Compound, Symmetry, Case, Functional, Remark, (+/0) charge transition level above the VBM [eV]
Cs3ZnH5, I4/mcm, Mn on Zn's site, ML-DFT-HSE06, further charges may be stable, 0.43
Sb7O5F11, C2, F vacancy, ML-DD-RSH-CAM, further charges may be stable, 4.34
Cu8Ag8Sn7Hg8GeTe32, C2/c, Hg on Cu's site, ML-r2SCAN+rVV10 with HSE06 band edges, further charges may be stable, 0.50
orthorhombic ordered Cs0.25Rb0.75Br, "Cmmm, #65", bromine vacancy defect, ML-DD-RSH-CAM, further charges may be stable, 5.52
tetragonal TiPbO3, "P4mm, #99", nitrogen substitutional on oxygen, ML-r2SCAN with HSE06 band edges, further charges may be stable, 0.53
hexagonal Mn6O19Se2, "P63/m, #176", antisite manganese on the selenium sublattice, ML-r2SCAN+rVV10 with HSE06 band edges, further charges may be stable, 0.99
monoclinic NbRhO4, "P2/c, #13", rhodium vacancy defect, ML-DFT-HSE06, further charges may be stable, 0.29
Cu2Se, P43212, Cr on Cu's site, ML-DFT-HSE06, further charges may be stable, 0.58